# ML estimates for real and hypothetical materials (not simulated directly)

ML-r²SCAN+U gives the neutral zinc vacancy (V_{Zn}) in Zn2FeWO6 in P21/c, no. 14 (in the zinc-rich limit) a ΔE_f of 2.3 eV.

ML-r²SCAN gives the Ta(S) alloy at 550 K a free energy change per solute atom on segregation from the bulk to grain boundaries of -2.3 eV.

ML-RPBE gives a TiNb4S4(001) slab in I4/m, no. 87 an O adsorption energy (RPBE) of -1.0 eV.

ML-r²SCAN gives MgIr2 in Cm a formation energy from the elements of -0.3 eV/atom.

ML-r²SCAN with hybrid band edges gives amorphous Ca0.6Si0.4O1.4 on GaSb (remark: a learned potential made the glass; this method failed a lab check) an E_c(Ca0.6Si0.4O1.4) - E_c(GaSb) of 2.7 eV.

ML-r²SCAN gives Hf4Pt2In5 in P2/m, no. 10 a bulk modulus K of 111 GPa.

ML-r²SCAN gives La3CuSnS7 in P63 an effective hole mass of 1.6 mₑ.

ML-r²SCAN gives SrNa2Ta2O7 in P-1 a m_e* of 0.6 mₑ.

ML-r²SCAN+rVV10 predicts that TeS2 in P2 has a bulk modulus K of 17 GPa.

ML-r²SCAN gives a neutral Zn vacancy in Mg30SrZnO32 in P4/mmm (Zn-rich) a ΔE_f of 5.3 eV.

ML-r²SCAN predicts that an AgTi3Te6(0001) slab in P-31m, no. 162 has a work function φ of 4.2 eV.

ML-r²SCAN predicts that amorphous C97Si3 at 3.483 g/cm³ (remark: a learned potential made the glass) has an ε_s of 10.